Properties predicted by machine learning (not calculations).

With ML-r²SCAN on a learned potential's paths, we obtain for interstitial Ga (Gaᵢ) diffusion in Ga₄BN₅ (P4̄m2) (ion charge: 2, path: the easiest) an activation energy for migration of 0.97 eV.
With ML-r²SCAN on a learned potential's paths, we obtain for C vacancy hopping in C₆H₁₄S₂Te (P1̄) (ion charge: 1, path: the easiest) an activation energy for migration of 1.03 eV.
Calculations on Si vacancy hopping in SnSi₅ (P3̄m1) (path: the easiest) with ML-HSE06 on a learned potential's paths yield an activation energy for migration of 0.39 eV.
Calculations on Cd vacancy hopping in CdBa₂Sb₂ (Ibam) (ion charge: 2, path: the easiest) with ML-r²SCAN+rVV10 on a learned potential's paths yield an activation energy for migration of 1.27 eV.